Crystal	Method	Remark	Estimated Tauc gap [eV]
amorphous Ti49Si49C2 oxide	ML-r²SCAN with HSE06's shift	a learned potential made the glass; this method failed a lab check	4.50